Surrogate-model predictions

{"compound": "zinc-blende GaP", "system": "Be_i interstitial beside zirconium substituting for gallium", "method": "ML-estimated HSE06", "neutral-state association energy [eV]": 0.61}